Machine-learning estimates for real and hypothetical materials (not first-principles results):

Crystal & Space group & Case & Functional & Result \\
\hline
Ti2O3(SO4) & C2/m & (110) slab, from the bulk band edges & ML-r2SCAN meta-GGA & ionisation energy 8.59 eV \\
YAl & Pmmn & - & ML-r2SCAN meta-GGA & ΔEf -0.44 eV/atom \\